Rough figures, taken from calculations and perturbed at random

β-Ga₂O₃ [C2/m, No. 12], defect pair of a magnesium atom occupying a gallium lattice site and a missing gallium atom / approximate HSE06 (remark: Mg_Ga–v_Ga(+2) can rearrange into a lower defect; the host may rearrange around Mg_Ga–v_Ga(+2); Mg_Ga–v_Ga can rearrange into a lower defect; v_Ga(+1) can rearrange into a lower defect; the host may rearrange around v_Ga(+1); v_Ga can rearrange into a lower defect) / binding energy (positive if they attract) (Mg_Ga(+1) + v_Ga(+1) → Mg_Ga–v_Ga(+2)) 1.02 eV
rhombohedral perovskite LaAlO₃, defect pair of a calcium atom occupying a lanthanum lattice site and a nitrogen atom occupying an oxygen lattice site / approximate HSE06 / transition level below conduction band (+3/+2) 3.99 eV